ML-r2SCAN gives IrGa [Pnma] an average linear thermal expansivity at room temperature of 9 10⁻⁶/K. ML-r2SCAN gives trigonal Y$_8$Cu$_3$Si$_7$Ge$_2$ [No. 149] an average linear thermal expansivity at room temperature of 11 10⁻⁶/K. ML-r2SCAN predicts that cubic TiCo$_2$Be [No. 225] has an average linear thermal expansivity at room temperature of 9 10⁻⁶/K. ML-r2SCAN predicts that rhombohedral Gd$_{12}$CrTcO$_{24}$ [No. 148] has an average linear thermal expansivity at room temperature of 9 10⁻⁶/K.